Output of a DFT surrogate for possibly hypothetical materials.

Compound	Symmetry	Case	Method	Remark	Acceptor level (0/−) above Ev [eV]
tetragonal BaCu2O2	I41/amd	H_i center	ML-r²SCAN with HSE06 band edges	further charges may be stable	1.98
orthorhombic Li4CO4	Cmc21	O_C center	ML-DD-RSH-CAM	further charges may be stable	5.34
triclinic C7H6BrN5	P-1	Br_N center	ML-r²SCAN with HSE06 band edges	further charges may be stable	3.31
orthorhombic ZnSnAsP	I212121	Ge_Sn center	ML-HSE06	further charges may be stable	1.44
Be9BO9N	P1	Cl on O's site	ML-r²SCAN with HSE06 band edges	further charges may be stable	6.54
LaBO3	P21/m	O vacancy	ML-HSE06	further charges may be stable	5.35
monoclinic RhAs2 (rhodium diarsenide)	P21/c	Zr_As center	ML-DD-RSH-CAM	further charges may be stable	0.15
Ba2TeBr2	P-3m1	Br vacancy	ML-HSE06	further charges may be stable	3.43